Properties predicted by machine learning for possibly hypothetical materials (not simulated directly).

Hf12Fe8IrRh7 (space group C2/m) | ML-DFT (r2SCAN) | plasma frequency: 2.96 eV
SrAl2Fe8Cu3 intermetallic (space group R3) | ML-DFT (r2SCAN) | plasma frequency: 3.26 eV
BaPdCu intermetallic (space group P6_3/mmc) | ML-r2SCAN+rVV10 | plasma frequency: 3.87 eV
Mg4In15Sn intermetallic (space group P4/mmm) | ML-DFT (r2SCAN) | plasma frequency: 7.31 eV
LaY2Mg4Ag5 intermetallic (space group Cmcm) | ML-DFT (r2SCAN) | plasma frequency: 3.43 eV
CuGaSn intermetallic (space group R-3m) | ML-DFT (r2SCAN) | plasma frequency: 7.92 eV
CoAgAl2 intermetallic (space group P4/mmm) | ML-DFT (r2SCAN) | plasma frequency: 5.66 eV
Ti2InSnW intermetallic (space group P-1) | ML-r2SCAN, from the Fermi surface | directionally averaged Drude plasma energy: 2.58 eV
ScSn3As3 (scandium tin arsenide) (space group P3m1) | ML-r2SCAN+rVV10 | plasma frequency: 1.85 eV
Sc3MgIn4 intermetallic (space group P-4m2) | ML-DFT (r2SCAN) | plasma frequency: 3.77 eV
Zr2Mn3Ge (zirconium manganese germanide) (space group P6_3/mmc) | ML-DFT (r2SCAN) | plasma frequency: 1.87 eV
V5Cr4Co intermetallic (space group P4/mmm) | ML-DFT (r2SCAN) | plasma frequency: 4.48 eV
YZn3 intermetallic (space group R-3m) | ML-DFT (r2SCAN) | r2SCAN plasma frequency: 4.17 eV
Sc6Os7Ge16 (scandium osmium germanide) (space group Fm-3m) | ML-DFT (r2SCAN) | plasma frequency: 1.91 eV
ordered Zr2.5Ti0.5N (space group P2/m) | ML-DFT (r2SCAN) | r2SCAN plasma frequency: 2.56 eV
Nb3Pd2Te (niobium palladium telluride) (space group I4/mmm) | ML-DFT (r2SCAN) | plasma frequency: 3.93 eV
Ti3Cu3Sb4 (titanium copper antimonide) (space group P2_1/c) | an ML model of the bands' velocities (r2SCAN, with PBEsol's spin-orbit correction) | r2SCAN plasma frequency: 1.87 eV
La6In5Sb (space group Immm) | ML-DFT (r2SCAN) | plasma frequency: 2.70 eV
Hf8Zn7Fe2Cu7 intermetallic (space group Amm2) | ML-DFT (r2SCAN) | plasma frequency: 2.34 eV
Ni2CrGe (space group P4/mmm) | ML-DFT (r2SCAN) | plasma frequency: 2.75 eV
La2Y2Nb15Sn3Ru26 (space group P2/m) | ML-DFT (r2SCAN) | plasma frequency: 2.36 eV
BaLa4S5 (barium lanthanum sulfide) (space group C2/m) | ML-r2SCAN+rVV10 | plasma frequency: 3.99 eV
Ba3Np2TeO2 (space group Pbcm) | ML-r2SCAN+rVV10 | plasma frequency: 1.14 eV
CaMg2Al6Ag3 intermetallic (space group C2) | ML-DFT (r2SCAN) | plasma frequency: 4.25 eV
La2SiAl (space group I4/mmm) | ML-DFT (r2SCAN) | plasma frequency: 2.88 eV
Ta2Zn3 (space group C2/m) | ML-DFT (r2SCAN) | plasma frequency: 4.10 eV
Co7Rh3 intermetallic (space group C2/m) | ML-DFT (r2SCAN) | plasma frequency: 5.86 eV
Ca7Mg7Zn4Cu4Ag2 (space group C2/m) | ML-DFT (r2SCAN) | plasma frequency: 4.06 eV
NbNi5Pd6 intermetallic (space group P2/m) | ML-DFT (r2SCAN) | plasma frequency: 3.29 eV
GeSc3Zn8 (space group P3m1) | ML-DFT (r2SCAN) | plasma frequency: 3.11 eV
Ba6Sr2Ag5Pd20Au15 (space group Pmmm) | ML-DFT (r2SCAN) | plasma frequency: 3.23 eV
P2IrAu7 (space group I4/m) | ML-DFT (r2SCAN) | plasma frequency: 4.10 eV